Estimated by a model fitted to DFT

formula, symmetry, system, theory, association energy (positive = bound) for neutral defects [eV]
InGaZnO4, P2/m, "B on In's site next to interstitial Li, an ordered alloy", ML-predicted hybrid DFT (HSE06), 0.59